Machine-learning estimates, not calculations

Task: estimate the ML-HSE06 hybrid DFT result for Na_{i}-Y_{Mg} in magnesium oxide [Fm-3m] (remark: shallow levels aren't counted).
Answer: transition level ε(0/+) measured from the VBM 6.12 eV

Task: estimate the ML-predicted HSE06 hybrid DFT result for Sr_{La}-B_{La} in hexagonal lanthana [P-3m1].
Answer: complex binding energy for neutral pair from neutral constituents (isolated defects minus complex) 0.7 eV

Q: What does ML-HSE06 hybrid DFT give for Be_{i}-Hf_{B} in h-boron nitride [P63/mmc]?
A: The complex binding energy for Hf_{B}^• + Be_{i}^•• → (Hf_{B}-Be_{i})^••• (isolated defects minus complex) is -0.8 eV.

Task: estimate the surrogate HSE06 hybrid DFT result for Sc_{Si}-Sb_{Si} in 4H-silicon carbide.
Answer: complex binding energy for neutral pair from neutral constituents (isolated defects minus complex) 3.01 eV

Task: estimate the surrogate HSE06 hybrid DFT result for Be_{i}-In_{Hf} in monoclinic hafnia (remark: shallow levels aren't counted).
Answer: transition level ε(−/+) measured from the VBM 4.62 eV

Q: What does ML-predicted HSE06 hybrid DFT give for Li_{i}-S_{O} in cubic scandia?
A: The complex binding energy for neutral pair from neutral constituents (isolated defects minus complex) is 0.32 eV.

Q: What does ML-HSE06 hybrid DFT give for Cr_{i}-Zn_{Al} in w-aluminum nitride (remark: shallow levels aren't counted)?
A: The transition level ε(+/2+) measured from the VBM is 0.94 eV.

Q: What does estimated HSE06 hybrid DFT give for sulfur hopping between interstitial positions in wurtzite gallium nitride (q=+2)?
A: The migration barrier is 1.42 eV.